A machine-learned model estimated all of the following values to approximate the stated functional; they are not calculations or measurements. Some random noise has been added.

The estimated r2SCAN energy of segregation (dopant at the optimal interface site minus dopant in the semiconductor) for Cl at an interstitial site at an interface site in the Pt2Si/Si(111) stack (remark: an idealized interface) is -0.5 eV.
The minimum segregation energy (interface minus semiconductor interior, at the most favourable site) for the Fe interstitial placed at the TaPd3 (relaxed from COD 1523443)-on-Ge(001) interface (remark: an idealized interface), according to estimated r2SCAN, is -1.8 eV.
The estimated r2SCAN result for the segregation energy per dopant atom of an interface between amorphous Al2O3 and Si(001) containing the Al_i defect (remark: an idealized interface; a learned potential made the glass) is -1.95 eV.
Property: bulk-to-interface segregation energy; system: the LaB6/Si(001) heterointerface hosting a single Ta interstitial (remark: an idealized interface); estimated r2SCAN value: about -1.7 eV.
Estimated r2SCAN | the Zr/Ge(111) interface with the Sn-on-Ge substitution (remark: an idealized interface) | segregation energy per dopant atom | about -0.4 eV
With estimated r2SCAN, the bulk-to-interface segregation energy for substitutional Se at the interface between TaRh3 (relaxed from COD 1537859) and SiGe(001) (remark: an idealized interface) is -0.8 eV.
Note on a substitutional S atom at the interface between TiNi3 (relaxed from COD 1010452) and Si(111) (remark: an idealized interface): segregation energy with estimated r2SCAN is about -2.08 eV.
Based on estimated r2SCAN, the interface segregation energy (lowest-energy interface site minus semiconductor bulk site) for the ZrH/Si(110) interface with an interstitial Cu atom (remark: an idealized interface) is estimated at -1.9 eV.
For reference, the estimated r2SCAN best-site segregation energy (interface minus semiconductor interior) for an interface between Bi and Ge(111) containing an extra Li atom between lattice sites (remark: an idealized interface) is -0.5 eV.
Estimated segregation energy (energy change on moving the dopant from inside the semiconductor to its most stable interface site) for the Mo_i defect at the interface of Si(001) with an overlayer of amorphous Zr0.7La0.3O1.85 (remark: an idealized interface; a learned potential made the glass) (estimated r2SCAN): about -0.2 eV.
The short answer is that the estimated r2SCAN interfacial dopant segregation energy for an extra Ta atom between lattice sites at the buried interface of YSe-covered SiGe(001) (remark: an idealized interface) is about -1.98 eV.
If estimated r2SCAN is used for Bi substituting for Si at the boundary between Si(001) and a film of amorphous SiO1.22N0.52 (remark: an idealized interface; a learned potential made the glass), the resulting segregation energy per dopant atom is about 0.0 eV.
Using estimated r2SCAN, we find that the best-site segregation energy (interface minus semiconductor interior) for a single Mg atom replacing Si at the interface of Ti3Pd5 on Si(110) (remark: an idealized interface) is -2.54 eV.
